Mg2Au2Al3 (C2/m); ML-DFT (r2SCAN); rigidity modulus 42 GPa
SnSiO3 (P4mm); ML-HSE06, on the structure from r2SCAN+U; high-frequency dielectric constant (HSE06) 4.2
Y$_{5}$Cu$_{2}$S (#140); ML-DFT (r2SCAN); estimated energy gap 0.0 eV
B2 VTc (100)/rhombohedral bismuth telluride (0001); ML-r2SCAN+rVV10 with HSE06 band edges (remark: this method failed a lab check); n-SBH -0.6 eV